Machine-learning estimates, not calculations

At the ML-HSE06 level, Ba on Hf's site next to K on Hf's site in monoclinic HfO2 (remark: shallow levels aren't counted) shows a (-1/-3) level measured from the valence band maximum of 2.05 eV.